Machine-learning estimates, not calculations

surrogate r2SCAN+rVV10 run on film of TiW (110) (Fd3̄m) [bcc (110)] on ErSb (100) (Fm3̄m) finished: work of separation = 2.5 J m-2
surrogate r2SCAN+rVV10 run on Pm-3m BaMoO3(100) on P6/mmm BaAg5(10-10) finished: work of separation = 1.36 J m-2
surrogate r2SCAN+rVV10 run on film of DyH₂ (110) (Fm3̄m) on SrTl (110) (Pm3̄m) finished: work of separation = 1.01 J m-2
surrogate r2SCAN+rVV10 run on film of TaS₃ (102̄) (P2₁/m) on ZrH₂ (101) (I4/mmm) finished: work of separation = 1.16 J m-2
surrogate r2SCAN+rVV10 run on film of TmN (100) (Fm3̄m) on MgTe₂ (110) (Pa3̄) finished: work of separation = 0.76 J m-2
surrogate r2SCAN+rVV10 run on film of MnAl (201) (P4/mmm) on B₆O (011̄2) (R3̄m) (remark: this method failed a lab check: work of separation) finished: work of separation = 2.92 J m-2
surrogate r2SCAN+rVV10 run on film of Ti₈C₅ (011̄2) (R3̄m) on BaZrO₃ (100) (Pm3̄m) (remark: this method failed a lab check: work of separation) finished: work of separation = 2.98 J m-2
surrogate r2SCAN+rVV10 run on film of MgAu (110) (Pm3̄m) on CoPt (101) (P4/mmm) finished: work of separation = 3.07 J m-2
surrogate r2SCAN+rVV10 run on Fm-3m PbSe(111) on Fm-3m PbF2(111) finished: work of separation = 0.34 J m-2
surrogate r2SCAN+rVV10 run on Pm-3m CoGa(110) on R-3m RbNdO2(10-14) (remark: this method failed a lab check: work of separation) finished: work of separation = 0.82 J m-2
surrogate r2SCAN+rVV10 run on film of Pt (111) (Fm3̄m) on Mo₅Si₃ (100) (I4/mcm) finished: work of separation = 4.91 J m-2
surrogate r2SCAN+rVV10 run on Pm-3m LuPd(111) on Fm-3m Li2S(110) (remark: this method failed a lab check: work of separation) finished: work of separation = 1.23 J m-2
surrogate r2SCAN+rVV10 run on film of NbP (001) (I4₁md) on ZnGa₂Se₄ (100) (I4̄) (remark: this method failed a lab check: work of separation) finished: work of separation = 1.58 J m-2
surrogate r2SCAN+rVV10 run on film of CaI₂ (0001) (P3̄m1) on CuPN₂ (110) (I4̄2d) finished: work of separation = 0.33 J m-2
surrogate r2SCAN+rVV10 run on film of Zr₂Si (101) (I4/mcm) on MgPd (110) (Pm3̄m) finished: work of separation = 2.6 J m-2
surrogate r2SCAN+rVV10 run on film of Mo₂N (001) (I4₁/amd) on YGa₂ (0001) (P6/mmm) finished: work of separation = 2.56 J m-2